Estimated by a model fitted to DFT

Within estimated HSE06, N on O's site next to a vacancy of O in HfO2 (Pca21) is found to have an Eb (energy released on pairing) for Fermi level at the host's own trapped hole's level of -1.16 eV. F on C's site next to F on C's site in 4H-SiC (P63mc) was studied in surrogate HSE06 (remark: shallow levels aren't counted), where its (1−/0) defect level above the top of the valence band equals 3.11 eV. Within ML-predicted HSE06, a fluorine–selenium defect pair (FO–SeO) in alpha-alumina (R-3c, No. 167) (remark: shallow levels aren't counted) is found to have a (1−/1+) defect level above the top of the valence band of 7.14 eV.